README: all listed values are machine-learned estimates of what the stated method would give and should not be cited as calculations or measurements. Some random noise has been added.

For the La–H complex (La<sub>Zn</sub>–H<sub>i</sub>) in zinc-blende ZnTe, the binding energy E<sub>b</sub> (neutral pair from neutral constituents, > 0 is attractive) expected from ML-estimated HSE06 is 1.6 eV.
Next is the Cd(0001)/ZrO$_2$(111) (baddeleyite type) interface after the addition of chlorine at an areal density of 10.8 nm^-2 (remark: not checked against measurements), where ML-estimated r²SCAN puts the relaxed adhesion energy (work per area to split the interface, minimized over which surface keeps the impurity) at about 0.05 J m⁻².
For a Ti–Cu defect pair (Ti$_{\mathrm{In}}$–Cu$_{\mathrm{In}}$) in bixbyite In$_{2}$O$_{3}$, the E$_{b}$ (neutral pair from neutral constituents, positive if bound) expected from ML-estimated HSE06 is 2.1 eV.
If you need the binding energy (neutral pair from neutral constituents, energy cost of separating the pair) for a pair made of Al at a substitutional site and Ti at a substitutional site in diamond cubic silicon, ML-estimated HSE06 gives about 0.6 eV.
The ML-estimated r²SCAN result for the segregation energy of a single titanium interstitial at the interface of Ge(111) with an overlayer of PdSi (MnP type) (remark: an idealized interface) is -2.57 eV.
For a Naᵢ-Taᵢ pair in zinc-blende cadmium telluride (F-43m, cubic), the association energy (neutral pair from neutral constituents, energy released on pairing) at the ML-estimated HSE06 level of theory is 1.23 eV.
For the segregation energy (final minus initial energy as the dopant leaves the semiconductor interior for the best interface site) of RhGa on Si(111) with magnesium substituting for Si at the interface (remark: an idealized interface), ML-estimated r²SCAN yields about -3.3 eV.
The ML-estimated HSE06 data give the association energy (neutral pair from neutral constituents, energy cost of separating the pair) for Se at the As position adjacent to Sn at the Ga position (Se_{As}–Sn_{Ga}) in zinc-blende gallium monoarsenide as 0.19 eV.
System: a complex of one vacancy and four Ge on adjoining lattice sites in diamond cubic Si (Fd-3m); functional: ML-estimated HSE06; overall cluster binding energy (all species neutral, positive when more stable than the fully separated parts): 1.49 eV.
Here the binding energy (energy cost of separating the pair) for neutral pair from neutral constituents for Co on Si's site next to In on Hf's site in HfSiO4 (I41/amd) is given by ML-estimated HSE06 as about 1.4 eV.
Density functional theory with ML-estimated r2SCAN+rVV10 puts the relaxed work of separation (impurity left on the energetically preferred surface) for the interface between Cu(001) and rhombohedral oxyfluoride-structured YOF(0001) containing a sheet density of 1.1e15 sulfur atoms per cm² (remark: this method failed a lab check: a work of adhesion's change between two substrates) at 0.36 J m⁻².
The relaxed work of adhesion for a layer of Cd(0001) on a substrate of Al-terminated aluminium diboride-structured AlB$_2$(0001) with a sheet density of 7.4e14 sulfur atoms per cm² sandwiched between them (remark: not checked against measurements), according to ML-estimated r²SCAN, is about 0.1 J m⁻².
